{"compound": "La-Co-Zn compound LaCo2Zn9", "space_group": "P6/mmm, hexagonal", "method": "ML-DFT (r2SCAN)", "ε″ (interband, 1 eV)": 40.0}
{"compound": "Sc-La-Mg compound ScLa2Mg3", "space_group": "P4/mmm, tetragonal", "method": "ML-DFT (r2SCAN)", "ε″ (interband, 1 eV)": 34.6}
{"compound": "Y2Ag3Ga", "space_group": "Pmm2", "method": "ML-DFT (r2SCAN)", "ε″ (interband, 1 eV)": 35.4}
{"compound": "palladium phosphide Pd4P", "space_group": "P-421c, tetragonal", "method": "ML-DFT (r2SCAN)", "ε″ (interband, 1 eV)": 39.1}
{"compound": "Ba-Ir-Zn-Sn compound Ba2Ir2ZnSn3", "space_group": "Cm, monoclinic", "method": "ML-DFT (r2SCAN)", "ε″ (interband, 1 eV)": 26.2}
{"compound": "Y3CuAu3", "space_group": "Imm2", "method": "ML-DFT (r2SCAN)", "ε″ (interband, 1 eV)": 43.6}
{"compound": "La10InB4RhAu6", "space_group": "Pm, monoclinic", "method": "ML-DFT (r2SCAN)", "ε″ (interband, 1 eV)": 36.8}
{"compound": "Y-Sr-Al compound Y2SrAl2", "space_group": "Immm, orthorhombic", "method": "ML-DFT (r2SCAN)", "ε″ (interband, 1 eV)": 31.2}
{"compound": "dysprosium silver arsenide DyAgAs", "space_group": "Pnma, orthorhombic", "method": "ML-DFT (r2SCAN)", "ε″ (interband, 1 eV)": 11.1}
{"compound": "La-Ni-Pd-Al compound La2NiPd4Al3", "space_group": "P-4m2, tetragonal", "method": "ML-DFT (r2SCAN)", "ε″ (interband, 1 eV)": 34.5}
{"compound": "Y8Cu3Si16Ir12Pt", "space_group": "P-4m2, tetragonal", "method": "ML-DFT (r2SCAN)", "ε″ (interband, 1 eV)": 37.6}
{"compound": "Ca4Ga4SiPt", "space_group": "I4/mmm, tetragonal", "method": "ML-DFT (r2SCAN)", "ε″ (interband, 1 eV)": 21.7}
{"compound": "LiCuMn5Te8", "space_group": "P-42m", "method": "ML-DFT (r2SCAN)", "ε″ (interband, 1 eV)": 6.6}
{"compound": "V-Ir-Zn compound V2IrZn", "space_group": "Immm, orthorhombic", "method": "ML-DFT (r2SCAN)", "ε″ (interband, 1 eV)": 36.3}
{"compound": "Y6P3TeSe2", "space_group": "C2/m", "method": "ML-r2SCAN+rVV10", "ε″ (interband, 1 eV)": 6.1}
{"compound": "Th-Au-Al compound Th2AuAl3", "space_group": "R-3, rhombohedral", "method": "ML-DFT (r2SCAN)", "ε″ (interband, 1 eV)": 45.5}